* Ti3Ga3Fe2 [R32]: ML-r2SCAN plasma frequency 2.37 eV
* Ca₂N (dicalcium nitride) [P-3m1]: ML-r²SCAN+rVV10 plasma frequency 2.86 eV
* Bi₄Ni₃Te₂F₃ [P1]: ML-r²SCAN+U+rVV10 plasma frequency 2.16 eV
* Zr3Cr2Ga6 [P42/mmc]: ML-r2SCAN plasma frequency 2.18 eV
* Ga₂SrGe [P2₁/m]: ML-r2SCAN plasma frequency 3.35 eV
* Zn₃Rh₂NiMg₃ [P-62m]: ML-r2SCAN plasma frequency 4.92 eV
* Ni₂AuTi [Fm-3m]: ML-r2SCAN plasma frequency 4.39 eV
* AgFeSc₇Zr₂ [P6₃/mmc]: ML-r2SCAN plasma frequency 1.65 eV
* Zn₁₄Ta₃Li₃ [C2/c]: ML-r2SCAN plasma frequency 2.98 eV
* Al₇Ca₂TeAs₄ [P-1]: ML-r2SCAN plasma frequency 2.36 eV
* Ir₃MgSi₂ [P6/mmm]: ML-r2SCAN plasma frequency 5.76 eV
* Y12Co6Bi [Im-3]: ML-r2SCAN plasma frequency 1.32 eV
* FeDySi [P4/nmm]: ML-r2SCAN plasma frequency 2.35 eV
* Rh₆Pd₁₆Sn₃Al₄Y₆ [Im-3m]: ML-r2SCAN plasma frequency 2.75 eV
* CaPd2Ga3 [P6/mmm]: ML-r2SCAN plasma frequency 5.67 eV
* Tl₅Ac₂Rb₅SeO₃ [P4/mmm]: ML-r²SCAN+rVV10 plasma frequency 2.02 eV